These calculated values have been blurred a little, so none is exact

o-hafnium oxide (Pca2_1), H–F complex (H(i)–F(O)) / approximate HSE06 hybrid DFT / transition level below conduction band (+2/0): 2.3 eV